Estimates for ideal, clean interfaces

Formula; Method; Remark; Work of separation [J/m²]
hexagonal Dy(10-10) on top of trigonal BaMg2Sb2(10-11); surrogate r²SCAN+rVV10; this method failed a lab check: work of separation; 1.16
rhombohedral MoB2(10-11) on top of orthorhombic W2C(101); surrogate r²SCAN+rVV10; -; 5.28